{"compound": "Ag(110) on MnF2(100)", "method": "ML-r2SCAN+rVV10", "interface dipole [eV]": -0.76}
{"compound": "cubic CoNb4Ni", "space_group": "F-43m", "method": "ML-r²SCAN", "spin polarisation at Fermi level [%]": -1}
{"compound": "Na3SeF3", "space_group": "R-3", "method": "ML-r2SCAN shifted to the HSE06 gap", "birefringence at long wavelengths": 0.191}
{"compound": "SrLaMnTaO6", "space_group": "Pc", "method": "ML-r2SCAN+U and HSE06", "largest longitudinal d [pC/N]": 2.1}
{"compound": "orthorhombic Ag3Be8F20Li", "space_group": "Cmcm", "method": "ML-r²SCAN", "vibrational free energy (200 K) [meV/atom]": 61.1}
{"compound": "monoclinic AgMo7Se16", "space_group": "Cm", "method": "ML-r2SCAN+rVV10", "magnetisation [T]": 0.013}
{"compound": "monoclinic Al3CaMgMoSe4", "space_group": "C2/m", "method": "ML-r²SCAN", "least unscreened plasma energy over polarisations [eV]": 0.76}
{"compound": "Er2IrN", "space_group": "P63/mmc", "method": "ML-r²SCAN", "density [g/cm³]": 12.8}